Machine-learning estimates, not calculations

tetragonal MgGeAs$_{2}$(001) on top of cubic UO$_{3}$(100) by estimated r2SCAN+rVV10 -> work of separation 1.51 J m⁻²
orthorhombic AgCu$_{2}$PS$_{4}$(110) on top of orthorhombic FeAs$_{2}$(010) by estimated r2SCAN+rVV10 -> work of separation 0.63 J m⁻²